# Neural-network predictions for known or invented materials (not simulated directly)

Cu2MgO4 (P2/c), Mg on Cu's site by ML-r2SCAN with HSE06 band edges (remark: further charges may be stable) → (0/1-) defect level above the top of the valence band 1.05 eV
monoclinic Pt2TeSe4 (#6) by ML-r²SCAN → plasma energy 1.74 eV
Ba3Al3As5 (R-3c), O on As's site by ML-HSE (remark: further charges may be stable) → (1+/0) defect level above the top of the valence band 1.63 eV
monoclinic Be3Br2ClF3 (#12), (31-1) slab by ML-r²SCAN → E_vac − E_VBM 7.52 eV
amorphous Ge51Al43Mg6 oxynitride with 8% N by ML-HSE (remark: a learned potential made the glass) → estimated band gap including tail states 4.18 eV
monoclinic Co2Ge2P6S2O21 (#5) by ML-r2SCAN and r2SCAN+rVV10 → optical dielectric constant 2.90
triclinic B2Te4Ru3CS3 (#2) by ML-r²SCAN (remark: without LO-TO splitting) → highest optical phonon frequency at Γ 1169 1/cm
tetragonal BeCdSi2P4 (#82), Al incorporated on the Be sublattice by ML-r2SCAN with HSE06 band edges (remark: further charges may be stable) → (1+/0) defect level above the top of the valence band 2.02 eV
monoclinic KTbV4O12 (#4) by ML-r²SCAN → bulk modulus K 45.2 GPa
bilayer Mg2Ga2Se5 by ML-r2SCAN+rVV10 (remark: this method failed a lab check) → interfacial work of separation 0.250 J/m^2
PbSnO3/BaZr0.75Sn0.25O3 on KTa0.5Nb0.5O3(001) by an ML model of a dielectric-dependent hybrid with spin–orbit coupling (remark: this method failed a lab check) → valence-band edge of the first layer above that of the second layer 0.86 eV
In0.0625Ga0.9375Sb/In0.3125Al0.6875As0.5625Sb0.4375 on Al0.8125Ga0.1875Sb(001) by ML-HSE06 with spin–orbit coupling (remark: this method failed a lab check) → conduction-band edge of the second layer above that of the first layer 0.21 eV